A fitted model's guesses for possibly hypothetical materials (not first-principles results)

compound & space group & functional & remark & highest Γ-point phonon frequency [cm-1] \\
\hline
SrMgZnAs$_2$ & P$\bar{3}$m1 & ML-r2SCAN+rVV10 & without LO-TO splitting & 275 \\
MgPdTeO$_6$ & P312 & ML-r2SCAN+U & without LO-TO splitting & 687 \\
Mg2TaN3 & C2/c & ML-DFT-r2SCAN & without LO-TO splitting & 825 \\
MnIn2GaO6 & P1 & ML-r2SCAN+U & without LO-TO splitting & 662 \\
CrAlF$_6$ & P1 & ML-r2SCAN+U & without LO-TO splitting & 690 \\
MnLuCrO$_4$ & Imma & ML-r2SCAN+U & without LO-TO splitting & 641 \\
SrSiAs$_2$ & I$\bar{4}$2d & ML-r2SCAN+rVV10 & without LO-TO splitting & 406 \\
Nd(HF)(BF$_4$)$_2$F & P2$_1$/m & ML-DFT-r2SCAN & without LO-TO splitting & 3311 \\
LiAcAsH & P4/nmm & ML-DFT-r2SCAN & without LO-TO splitting & 842 \\
RbCd(NO2)3 & Cmcm & ML-DFT-r2SCAN & without LO-TO splitting & 1468 \\
Cd$_6$Si$_4$TcW & P$\bar{6}$2c & ML-DFT-r2SCAN & without LO-TO splitting & 376 \\
SSn & F$\bar{4}$3m & ML-DFT-r2SCAN & without LO-TO splitting & 220 \\
Na$_2$Hf$_3$O$_6$(O$_2$) & P2$_1$/m & ML-DFT-r2SCAN & without LO-TO splitting & 946 \\
NpInFe2WO9 & P3 & ML-r2SCAN+U & without LO-TO splitting & 774 \\
CuHg$_2$GaO$_4$ & P3m1 & ML-r2SCAN+rVV10 & without LO-TO splitting & 698 \\
NaSmO$_2$ & R$\bar{3}$m & ML-r2SCAN+rVV10 & without LO-TO splitting & 478 \\